Machine-learning estimates, not calculations

Calculations on Fd-3m ZrW2(110) on Cmcm ScGe2(021) with estimated r2SCAN+rVV10 yield a work of separation of 4 J m⁻².